Estimated by a model fitted to DFT

Q: What does ML-r2SCAN+rVV10 give for ZnO2H2(001)/MgSb2O6(101)?
A: The work of separation (WoS) is 1.7 J m-2.

Task: estimate the ML-r2SCAN+rVV10 result for I4/mmm In(101) on Fd-3m MgCu2(100).
Answer: work of separation (WoS) 2 J m-2